compound	symmetry	case	theory	remark	result
hexagonal Co(0001) contact on YSF(10-10)	-	-	ML-r2SCAN+rVV10 with HSE06 band edges	this method failed a lab check	electron injection barrier 0.92 eV
tetragonal Ca2AcRuO6	I4mm, tetragonal	(310) surface plane	an ML model of the study of adsorption in HSE06+D4 (starting from r2SCAN's structures)	-	adsorption energy E_ads of CO calculated using HSE06 with the D4 dispersion correction -1.19 eV
amorphous Ge30Ga12As58	-	-	an ML model of a learned potential	-	density (d) 4.80 g/cm³
Ca2In/BeTe(110) Schottky junction	-	-	ML-r2SCAN	-	interfacial energy γ -1.46 J/m²
amorphous In38Zn29W23As10 oxide	-	-	ML-r2SCAN+rVV10	a learned potential made the glass	E 77 GPa
tetragonal TaSb2As3O15	P4bm, tetragonal	(100) surface plane	an ML model of the study of adsorption in HSE06+D4 (starting from r2SCAN's structures)	-	fluorine adsorption energy E_ads at the HSE06-D4 level 1.07 eV
amorphous B-doped Ta2O5 (15 cation % B)	-	-	ML-r2SCAN with HSE06's shift	a learned potential made the glass; this method failed a lab check	predicted optical band gap (Tauc) 4.72 eV
hafnium in cobalt at 550 K	-	-	ML-r2SCAN	-	Gibbs energy of GB segregation -0.77 eV
CeHf6N9	R-3	neutral N vacancy, N-rich	ML-PBEsol	-	ΔEf 3.61 eV
In0.5625Al0.1875Ga0.25As/In0.5Al0.0625Ga0.4375As heterojunction, coherently strained to (001)-oriented GaAs	-	-	ML-HSE06 + spin-orbit coupling	this method failed a lab check	conduction band offset ΔEc (positive if lower in In0.5625Al0.1875Ga0.25As) -0.06 eV
In0.5Al0.5As/Si0.1875Ge0.71875Sn0.09375 on Ge(001)	-	-	ML-HSE06 + spin-orbit coupling	this method failed a lab check	conduction band offset ΔEc (positive if lower in In0.5Al0.5As) -0.07 eV
Sr2SeS	Pmmn	-	ML-r2SCAN+rVV10	-	ΔHf -2.43 eV/atom